Neither calculated nor measured, every value below is a machine-learned model's estimate of what the named method would find. Some random noise has been added.

Note that the surrogate r2SCAN bulk-to-interface segregation energy for the Te-on-Si substitution located at the Si(111)/TiOs boundary (remark: an idealized interface) is -1.7 eV.
The entry for the S_Si substitutional defect in the interfacial region of Mg/Si(110) (remark: an idealized interface) records the surrogate r2SCAN segregation energy (negative when the best interface site is more stable than a site inside the semiconductor) as about -2.3 eV.
Applied to F at an interstitial site placed at the Ni2Si-on-Ge(111) interface (remark: an idealized interface), surrogate r2SCAN gives the minimum segregation energy (interface minus semiconductor interior, at the most favourable site) as about -1.3 eV.
Entry for As substituting for Ge located at the Ge(001)/amorphous La2O3 boundary (remark: an idealized interface; a learned potential made the glass): surrogate r2SCAN segregation energy per atom (most stable interface position minus a position inside the semiconductor) = about -0.8 eV.
Going by surrogate r2SCAN, the interface segregation energy (lowest-energy interface site minus semiconductor bulk site) for interstitial vanadium at the buried interface of V3Sn-covered Si(110) (remark: an idealized interface) should be -3.1 eV.
